Properties predicted by machine learning for materials that may not exist (not simulated directly):

compound & symmetry & case & functional & remark & result \\
\hline
KVSb (potassium vanadium antimonide) & P4/nmm & (1 1 0)-oriented surface & ML-DFT-r2SCAN & - & work function 2.8 eV \\
KNbO3/CaTiO3 on KTaO3(001) & - & - & an ML model of a dielectric-dependent hybrid with spin–orbit coupling & this method failed a lab check & electron barrier from the first layer into the second 0.8 eV \\
film of Ag (111) on SiO2 (001) (α-cristobalite structure) & - & - & ML-r²SCAN+rVV10 with HSE06 band edges & - & electron barrier 3.5 eV \\
MoZrON2 & P1 & - & ML-DFT-r2SCAN & - & estimated band gap 0.2 eV \\
CsAg3S2 (cesium silver sulfide) & C2/m & - & ML-DFT-r2SCAN & - & electronic permittivity by r2SCAN 6.4 \\
a-ZnO–MgO–SiO2 (48 mol% ZnO, 41 mol% MgO, 11 mol% SiO2) & - & - & ML-r²SCAN+rVV10 & a learned potential made the glass & density 4.1 g/cm³ \\
Ta4VRu3 intermetallic & Pmmm & (1 0 3)-oriented surface & ML-DFT-r2SCAN & - & adsorption energy of O by r2SCAN -2.8 eV \\
amorphous Al93Ta7 oxide & - & - & ML-DFT-r2SCAN & a learned potential made the glass & formation energy -3.1 eV/atom \\
β-Ga2O3/β-Al0.25Ga1.75O3 on β-Al1.25In0.25Ga0.5O3(−201) & - & - & an ML model of a dielectric-dependent hybrid with spin–orbit coupling & this method failed a lab check & hole barrier from the first layer into the second 0.0 eV \\
Ba0.5Pb0.5Hf0.25Sn0.75O3–Pb0.5Sr0.5HfO3 heterointerface (substrate: BaTiO3(001)) & - & - & an ML model of a dielectric-dependent hybrid with spin–orbit coupling & this method failed a lab check & hole barrier from the first layer into the second -0.6 eV \\
cubic GaP (100)/rhombohedral InGaZnO4 (11-20) interface & - & - & ML-r²SCAN+rVV10 with HSE06 band edges & - & valence offset (film less substrate) 2.1 eV \\
In3GaBi intermetallic & P2_1/m & - & ML-PBEsol with spin–orbit coupling & - & phonon-limited resistivity at 300 K 38 μΩ cm \\
a-Ta2O5–Nb2O5–TeO2–Y2O3 (35.3 mol% Ta2O5, 17.6 mol% Nb2O5, 31.9 mol% TeO2, 15.1 mol% Y2O3) & - & - & ML-r²SCAN with HSE06's shift & a learned potential made the glass; this method failed a lab check & estimated Tauc gap 4.2 eV \\
CaMnO2 (calcium manganese oxide) & R-3m & (10-14)-oriented surface & an ML model of the study of adsorption in HSE06+D4 (starting from r²SCAN's structures) & - & adsorption energy of NH3 by HSE06+D4 -0.6 eV \\
SrPd2Al10 intermetallic & Cmcm & (0 0 1)-oriented surface & ML-DFT-r2SCAN & - & work function 3.9 eV \\
Sn2ZnCa10LiRbTe14 & P2/m & - & ML-r²SCAN+rVV10 & - & hole mass 1.2 m_e \\
Cr3NaRb2K2Cs4H18 & Fm-3m & - & ML-DFT-r2SCAN & - & hole mass 41 m_e \\
SMn4Ga8 & I4/mmm & - & ML-DFT-r2SCAN & - & estimated band gap 0.0 eV \\
CaTi2O5 & Pmmn & - & ML-DFT-r2SCAN & - & static dielectric constant 13 \\
BBi7O12 & R-3 & - & ML-r²SCAN+U & - & formation energy -1.4 eV/atom \\
Ti4Ga2Bi2Pd3Pt & I-42d & at 300 K & ML-DFT-r2SCAN & - & isotopically pure lattice thermal conductivity 8 W/(m K) \\
TiSi8SnRu8 & Amm2 & (0 1 0)-oriented surface & an ML model of the study of adsorption in HSE06+D4 (starting from r²SCAN's structures) & - & adsorption energy of H by HSE06+D4 -0.6 eV \\
a-Si0.7Zr0.3O0.82N0.79 & - & - & ML-r²SCAN+rVV10 & a learned potential made the glass & Young's modulus 143 GPa \\
Li3PaO4 (lithium protactinium oxide) & I4/mmm & magnesium substitutional on lithium, under the most favorable growth conditions for the defect & ML-r²SCAN with HSE06 band edges & further charges may be stable & formation energy with Fermi level in mid gap -0.6 eV \\